Output of a DFT surrogate for real and hypothetical materials (not simulated directly):

Calculations on CdSc3 [P63/mmc] with ML-r²SCAN yield a phonon free energy F$_{ph}$(200 K) of 2.5 meV atom⁻¹. With ML-r²SCAN, we obtain for K$_3$PO$_3$S [P2$_1$/m] a phonon free energy F$_{ph}$(200 K) of 38.7 meV atom⁻¹. With ML-r²SCAN, we obtain for Mn$_3$B$_2$ [P4/mbm] a phonon free energy F$_{ph}$(200 K) of 63.1 meV atom⁻¹. With ML-r2SCAN+U, we obtain for MnPb(NO$_4$)$_2$ [P2$_1$/m] a phonon free energy F$_{ph}$(200 K) of 74.3 meV atom⁻¹. With ML-r²SCAN, we obtain for LaRu$_3$ [Pm$\bar{3}$m] a phonon free energy F$_{ph}$(200 K) of -12.0 meV atom⁻¹. With ML-r²SCAN, we obtain for Li$_4$BeAlSi$_4$O$_{12}$Cl [I$\bar{4}$] a phonon free energy F$_{ph}$(200 K) of 86.7 meV atom⁻¹. Calculations on Pb$_2$MnSbO$_6$ [C2] with ML-r2SCAN+U yield a phonon free energy F$_{ph}$(200 K) of 38.6 meV atom⁻¹. With ML-r²SCAN, we obtain for Ag2HfO3 [Cm] a phonon free energy F$_{ph}$(200 K) of 24.7 meV atom⁻¹. Calculations on InHfPSe6 [C2/m] with ML-r2SCAN+rVV10 yield a phonon free energy F$_{ph}$(200 K) of -1.9 meV atom⁻¹. Calculations on Ta5SiSb2 [I4/mcm] with ML-r2SCAN+rVV10 yield a phonon free energy F$_{ph}$(200 K) of 6.6 meV atom⁻¹. Calculations on CuSiO3 [P63/m] with ML-r2SCAN+U yield a phonon free energy F$_{ph}$(200 K) of 78.6 meV atom⁻¹. Calculations on ScZnInS$_2$O$_2$ [P1] with ML-r²SCAN yield a phonon free energy F$_{ph}$(200 K) of 33.8 meV atom⁻¹. Calculations on BaPdS$_2$ [Cmcm] with ML-r2SCAN+rVV10 yield a phonon free energy F$_{ph}$(200 K) of 4.5 meV atom⁻¹. With ML-r²SCAN, we obtain for Hf$_3$Co$_{16}$Sn$_3$Bi$_7$ [Fm$\bar{3}$m] a phonon free energy F$_{ph}$(200 K) of 0.2 meV atom⁻¹. With ML-r2SCAN+rVV10, we obtain for KAgS [Cmcm] a phonon free energy F$_{ph}$(200 K) of -9.4 meV atom⁻¹. With ML-r²SCAN, we obtain for MoSn$_2$ [Pnma] a phonon free energy F$_{ph}$(200 K) of 4.6 meV atom⁻¹. With ML-r²SCAN, we obtain for CaCd$_4$O$_5$ [Fdd2] a phonon free energy F$_{ph}$(200 K) of 29.2 meV atom⁻¹. Calculations on Ba$_3$CuPdO$_6$ [C2/c] with ML-r²SCAN yield a phonon free energy F$_{ph}$(200 K) of 35.7 meV atom⁻¹. Calculations on PaBr$_5$ [C2/c] with ML-r2SCAN+rVV10 yield a phonon free energy F$_{ph}$(200 K) of -26.9 meV atom⁻¹. Calculations on Cr$_3$Fe$_3$Co$_6$Si$_3$As$_2$ [P4mm] with ML-r²SCAN yield a phonon free energy F$_{ph}$(200 K) of 32.5 meV atom⁻¹. With ML-r²SCAN, we obtain for Cu$_2$CaF$_8$ [C2/m] a phonon free energy F$_{ph}$(200 K) of 37.0 meV atom⁻¹. With ML-r2SCAN+rVV10, we obtain for BeMoN$_2$ [C2/m] a phonon free energy F$_{ph}$(200 K) of 89.2 meV atom⁻¹. With ML-r²SCAN, we obtain for Ga4B6O15 [R3] a phonon free energy F$_{ph}$(200 K) of 103.4 meV atom⁻¹. With ML-r2SCAN+rVV10, we obtain for BaAu$_2$SnTeS$_3$ [P1] a phonon free energy F$_{ph}$(200 K) of -10.9 meV atom⁻¹. Calculations on Mn35Zn5Rh8 [Cmme] with ML-r²SCAN yield a phonon free energy F$_{ph}$(200 K) of 11.3 meV atom⁻¹. With ML-r2SCAN+rVV10, we obtain for PaF$_5$ [C2/c] a phonon free energy F$_{ph}$(200 K) of 25.6 meV atom⁻¹. Calculations on ordered Na$_2$MgSn$_{0.75}$Ge$_{0.25}$TeS$_3$ [P$\bar{1}$] with ML-r2SCAN+rVV10 yield a phonon free energy F$_{ph}$(200 K) of 7.3 meV atom⁻¹. With ML-r2SCAN+rVV10, we obtain for Pr$_3$Pt$_3$P$_4$ [I$\bar{4}$3d] a phonon free energy F$_{ph}$(200 K) of 3.5 meV atom⁻¹. Calculations on Rb3K2TlF6 [C2/m] with ML-r2SCAN+rVV10 yield a phonon free energy F$_{ph}$(200 K) of -6.2 meV atom⁻¹. Calculations on MgTi$_4$BeSiO$_{12}$ [Pmm2] with ML-r²SCAN yield a phonon free energy F$_{ph}$(200 K) of 76.8 meV atom⁻¹. Calculations on RbO [I4/mcm] with ML-r2SCAN+rVV10 yield a phonon free energy F$_{ph}$(200 K) of 10.2 meV atom⁻¹. Calculations on Y$_6$SnAs$_2$S$_3$ [C2/m] with ML-r2SCAN+rVV10 yield a phonon free energy F$_{ph}$(200 K) of 8.5 meV atom⁻¹.